{"compound": "ThSc₈La₇O₂₄", "space_group": "Pm, No. 6", "method": "ML-r²SCAN", "bulk modulus [GPa]": 166}